At the ML-r2SCAN level, amorphous Zn44In29Al27 oxide (remark: a learned potential made the glass) shows a static k value of 12.5. At the ML-r2SCAN level, amorphous (SiO2)0.77(BaO)0.23 (remark: a learned potential made the glass) shows a static k value of 6.79. According to ML-r2SCAN, amorphous W0.53Ca0.47O1.254N0.537 (remark: a learned potential made the glass) has a static k value of 12.8. At the ML-r2SCAN level, amorphous Ti0.31La0.28Hf0.26Si0.15O1.376N0.323 (remark: a learned potential made the glass) shows a static k value of 21.5.